{"compound": "Gd4Li4Fr2O9", "space_group": "C2/m", "system": "(20-1) surface", "method": "ML-r2SCAN", "surface energy σ [J/m2]": 0.5}